Surrogate-model predictions for possibly hypothetical materials.

## Fm-3m rubidium chloride (110) on Pm-3m barium stannate (110)
ML-r2SCAN+rVV10 results
remark: this method failed a lab check
interfacial work of separation: 0.71 J/m^2

## Ra3Sr8GaSi2N11 (C2/c), (100) surface
ML-r2SCAN results
ionisation energy: 1.70 eV

## PrMnO4 (I41/amd, no. 141)
ML-HSE06 results
remark: 4f levels left out
estimated band gap: 3.09 eV

## amorphous Si79Mg12Al9 oxide
ML-r2SCAN with HSE06's shift results
remark: a learned potential made the glass; this method failed a lab check
estimated Tauc bandgap Eg: 6.86 eV

## gold(001) on a rutile-structured tin dioxide (101) substrate
ML-r2SCAN+rVV10 with HSE06 band edges results
n-SBH: 0.11 eV

## Au29N35 (P-1, no. 2), (001) surface plane
ML-r2SCAN results
vacuum work function: 5.41 eV

## NiSc11S16 (C2/m, no. 12)
ML-r2SCAN results
ħω_p: 1.14 eV

## BaBi4Ti4O15 (P1)
ML-r2SCAN results
static dielectric constant: 71

## barium calcium tungstate (Ba2CaWO6) (P21/c, no. 14)
ML-HSE06 results
ε_inf: 3.98

## LaAl0.25Lu0.75O3/LaScO3 on SrTiO3(001)
an ML model of a dielectric-dependent hybrid + spin-orbit coupling results
remark: this method failed a lab check
barrier height for holes going from LaAl0.25Lu0.75O3 to LaScO3: 0.46 eV

## LaAl5In9Fe4Co4 (C2/m, no. 12)
ML-r2SCAN results
estimated band gap: 0.00 eV

## RaSrLuBiO6 (F-43m), (311) surface
ML-r2SCAN results
specific surface energy: 1.21 J/m^2

## zinc polonide (ZnPo) (R3m, no. 160)
ML-B3LYP results
ε_inf: 10.0

## Ca2MnGeO6 (P21/c, no. 14), T/K = 300
ML-r2SCAN+U results
isotopically pure lattice thermal conductivity: 7.9 W/m-K

## ErScSeTe2 (P2, no. 3)
ML-HSE06 results
remark: 4f levels left out
estimated band gap: 1.21 eV

## non-crystalline TaZr (atomic ratio Ta:Zr = 54:46)
ML-r2SCAN results
remark: a learned potential made the glass
formation energy per atom (E_form): 0.19 eV/atom

## GaN/In0.125Al0.4375Ga0.4375N on In0.25Ga0.75N(10−10)
ML-HSE06 + spin-orbit coupling results
remark: this method failed a lab check
barrier height for electrons going from GaN to In0.125Al0.4375Ga0.4375N: 0.17 eV

## amorphous Se69Ti31 oxide
ML-r2SCAN results
remark: a learned potential made the glass
formation energy per atom (ΔEf): -1.87 eV/atom

## cesium hexachloroselenate (Cs2SeCl6) (Fm-3m, no. 225), (100) surface plane, from the bulk band edges
ML-r2SCAN+rVV10 results
ionisation energy: 5.73 eV

## a-SiO2/a-HfO2 heterostructure with a ternary oxide interlayer of 50 cation% Gd and 50 cation% W
ML-r2SCAN results
remark: a learned potential made the glass; this method failed a lab check; the HfO2 is largely crystalline
gate threshold voltage shift: -0.251 V

## KAg3Ru2(SeO4)6 (P-1), (2-10) surface
ML-r2SCAN results
ionisation energy: 6.48 eV

## C2/c gadolinium niobate (010) on Pmc21 ScAlN2(100) [wurtzite (11-20)]
ML-r2SCAN+rVV10 results
remark: this method failed a lab check
interfacial work of separation: 1.86 J/m^2

## non-crystalline TiCuB (atomic ratio Ti:Cu:B = 51:40:9)
ML-r2SCAN results
remark: a learned potential made the glass
formation energy per atom (E_form): -0.06 eV/atom

## AlGaN2(0001)/ScNi2Ga interface
ML-r2SCAN with HSE06 band edges results
remark: this method failed a lab check
n-SBH: 1.57 eV

## amorphous Sb35Si16Te38Ga11
ML-r2SCAN+D3 results
remark: a learned potential made the glass
formation energy per atom (ΔEf): -0.02 eV/atom

## Al0.6875Ga0.3125As/AlAs0.9375P0.0625 heterojunction, coherently strained to (001)-oriented GaAs
ML-HSE06 + spin-orbit coupling results
remark: this method failed a lab check
barrier height for electrons going from Al0.6875Ga0.3125As to AlAs0.9375P0.0625: -0.20 eV

## Si28.8La5.5O65.8 glass
ML-r2SCAN results
remark: a learned potential made the glass
formation energy per atom (ΔEf): -3.04 eV/atom

## Lu5Ge3C (P63/mcm, no. 193)
ML-r2SCAN results
estimated band gap: 0.00 eV

## FrZn6Fe3Mo2O16 (P-43m, no. 215)
ML-r2SCAN+U, with HSE06's ε∞ results
static dielectric constant: 15.8

## As2P9 (C2/c), As on P's site
ML-r2SCAN with HSE06 band edges results
remark: further charges may be stable
(-/0) defect level above the top of the valence band: 1.71 eV

## AgHg2BiS4 (I-42m, no. 121), (001) surface plane, from the bulk band edges
ML-r2SCAN results
ionisation energy: 5.46 eV

## Ag2SbBSe4 (I-4, no. 82)
ML-r2SCANh results
remark: without LO-TO splitting
highest optical phonon frequency at Γ: 551 cm⁻¹